Machine-learning estimates for materials that may not exist (not calculations):

With ML-r²SCAN+rVV10, we obtain for MgMnCdHgBr<sub>4</sub> [R-3m] a mean electron mass of 0.53 electron masses.
With ML-DFT-r2SCAN, we obtain for gadolinium scandium oxide [Pnma] a mean electron mass of 6.0 electron masses.
Calculations on Ba3Ca3Se4Br2Cl2 [R-3m] with ML-r²SCAN+rVV10 yield a mean electron mass of 0.63 electron masses.
With ML-DFT-r2SCAN, we obtain for MgZn2S3 [Fdd2] a mean electron mass of 0.233 electron masses.
With ML-r²SCAN+U, we obtain for Sr2PTaO6 [P1] a mean electron mass of 1.78 electron masses.
With ML-DFT-r2SCAN, we obtain for RbCuTe<sub>3</sub> [P-1] a mean electron mass of 0.46 electron masses.
Calculations on Ca2Fe4Pb9O24 [Cc] with ML-DFT-r2SCAN yield a mean electron mass of 0.43 electron masses.
Calculations on Ba<sub>5</sub>RaSrCa<sub>5</sub>Te<sub>12</sub> [Pmn2<sub>1</sub>] with ML-r²SCAN+rVV10 yield a mean electron mass of 0.43 electron masses.
Calculations on K<sub>2</sub>RbCa<sub>2</sub>Cl<sub>7</sub> [I4/mmm] with ML-r²SCAN+rVV10 yield a mean electron mass of 0.49 electron masses.
With ML-DFT-r2SCAN, we obtain for Ca<sub>2</sub>HfZrO<sub>6</sub> [P4<sub>2</sub>/n] a mean electron mass of 0.84 electron masses.
Calculations on Na<sub>2</sub>ZrI<sub>6</sub> [R-3] with ML-r²SCAN+rVV10 yield a mean electron mass of 2.55 electron masses.
Calculations on KScIrO<sub>6</sub> [C2] with ML-r²SCAN+U yield a mean electron mass of 8.4 electron masses.